Estimated by a model fitted to DFT

With estimated r2SCAN+rVV10, we obtain for R-3c InF3(10-14) on Pnma Ba3GeO(010) a work of separation of 1.87 J/m². With estimated r2SCAN+rVV10, we obtain for a TiN (001)/Cu2O (111) stack (remark: this method failed a lab check: a work of adhesion's change between two substrates) a work of separation of 1.47 J/m². Calculations on P4/nmm BaHI(001) on Fm-3m KBr(110) with estimated r2SCAN+rVV10 yield a work of separation of 0.17 J/m². With estimated r2SCAN+rVV10, we obtain for the Mo5Ge3 (110)/Mo3Te4 (10-11) interface a work of separation of 1.92 J/m². With estimated r2SCAN+rVV10, we obtain for P6/mmm LaZn5(0001) on Fm-3m CoSi2(110) a work of separation of 2.7 J/m². With estimated r2SCAN+rVV10, we obtain for a Ca (111)/MgSiN2 (100) stack (remark: this method failed its lab check) a work of separation of 1.98 J/m². Calculations on the rhombohedral Al2O3 (0001)/BaCu2Se2 (001) interface with estimated r2SCAN+rVV10 yield a work of separation of 1.24 J/m². Calculations on the Pb (100)/CuGaS2 (101) interface with estimated r2SCAN+rVV10 (remark: this method failed a lab check: work of separation) yield a work of separation of 0.61 J/m². Calculations on the LaYO3 (110)/CsAu (110) interface with estimated r2SCAN+rVV10 yield a work of separation of 0.72 J/m². With estimated r2SCAN+rVV10, we obtain for the RbHoS2 (0001)/KDyS2 (0001) interface a work of separation of 1.28 J/m². With estimated r2SCAN+rVV10, we obtain for the Nb5N6 (0001)/Zn (0001) interface a work of separation of 2.02 J/m². With estimated r2SCAN+rVV10, we obtain for the NbPd3 (112)/FePt (101) interface a work of separation of 4.23 J/m². Calculations on R-3m Sb(0001) on Fm-3m KCl(100) with estimated r2SCAN+rVV10 (remark: this method failed a lab check: work of separation) yield a work of separation of 0.19 J/m². Calculations on the KHoS2 (0001)/InP (111)A interface with estimated r2SCAN+rVV10 yield a work of separation of 0.48 J/m². With estimated r2SCAN+rVV10, we obtain for the TiC (100)/SrCN2 (01-12) interface (remark: this method failed a lab check: work of separation) a work of separation of 0.77 J/m². Calculations on P63/mmc Os(0001) on P63/mmc Tb(0001) with estimated r2SCAN+rVV10 yield a work of separation of 4.18 J/m². With estimated r2SCAN+rVV10, we obtain for the TiO2 (100) (P42/mnm)/RbTmO2 (0001) interface a work of separation of 0.43 J/m². Calculations on a Ni (111)/Ti2N (101) stack with estimated r2SCAN+rVV10 (remark: this method has passed no lab check, and failed one on pairs that react) yield a work of separation of 3.57 J/m². With estimated r2SCAN+rVV10, we obtain for an Ir (001)/K-terminated KMgF3 (001) stack (remark: this method failed a lab check: a work of adhesion's change between two substrates) a work of separation of 0.42 J/m². With estimated r2SCAN+rVV10, we obtain for the Nb2AlC (0001)/MoB (001) interface a work of separation of 5.7 J/m². With estimated r2SCAN+rVV10, we obtain for the Ta5N6 (0001)/GeF2 (101) interface (remark: this method failed a lab check: work of separation) a work of separation of 2.44 J/m². Calculations on the NdTe (100)/GaSb (110) interface with estimated r2SCAN+rVV10 (remark: this method failed a lab check: work of separation) yield a work of separation of 0.84 J/m². With estimated r2SCAN+rVV10, we obtain for a Pt3Sn (111)/Ti2N (101) stack (remark: this method has passed no lab check, and failed one on pairs that react) a work of separation of 3.69 J/m². With estimated r2SCAN+rVV10, we obtain for the Cu2GeTe3 (121)/Nb3Te4 (10-10) interface a work of separation of 0.93 J/m².